Estimated by a model fitted to DFT

When a complex of an O_N substitution and interstitial Li in wurtzite AlN [P63mc] is calculated with ML-estimated HSE06 (remark: shallow levels aren't counted), the ε(+2/0) measured down from the conduction band edge is 1.5 eV.

When a vacancy on the Ge sublattice immediately neighbouring substitutional Sn on the Ge site in SiGe, ordered as zinc blende (the real alloy is random) is calculated with surrogate HSE06 (remark: shallow levels aren't counted), the distance of the -1/-2 level below the conduction band is 0.38 eV.

When a nearest-neighbor pair of a Si vacancy and a P_C substitution in 4H-SiC is calculated with estimated HSE06 (remark: shallow levels aren't counted), the +1/0 level below the conduction band minimum is 2.69 eV.

We ran ML-HSE06 on Mg on the Ga sublattice directly beside one Co atom in an interstitial position in wurtzite GaN [P63mc] (remark: shallow levels aren't counted) and found that its +2/+1 level below the conduction band minimum is 2.77 eV.

When C on Al's site next to Si on O's site in rhombohedral LaAlO3 is calculated with ML-HSE06 (remark: shallow levels aren't counted), the CBM-referenced depth of ε(-1/-3) is 0.29 eV.

When substitutional Cd on the Si site in the first coordination shell of the B-on-Si substitution in sinoite (Si2N2O) is calculated with ML-estimated HSE06 (remark: shallow levels aren't counted), the 0/-1 level below the conduction band minimum is 5.41 eV.

When a complex of Y at a Sn site and a Cr interstitial in rutile SnO2 is calculated with ML-estimated HSE06 (remark: shallow levels aren't counted), the energy of the +3/+2 transition below the conduction band bottom is 2.83 eV.

When the Fe interstitial next to an extra Co atom between lattice sites in hexagonal La2O3 [P-3m1] is calculated with ML-estimated HSE06 (remark: shallow levels aren't counted), the ε(+5/+4) measured down from the conduction band edge is 3.98 eV.